Machine-learning estimates, not calculations

crystal & case & theory & remark & result \\
\hline
monoclinic HfO2 & V_O-K_i pair & ML-estimated HSE06 & shallow levels aren't counted & transition level above valence band (+1/0) 4.82 eV \\
4H-SiC & Ti on Si's site next to interstitial Be & estimated HSE06 & shallow levels aren't counted & transition level above valence band (+2/+1) 1.86 eV \\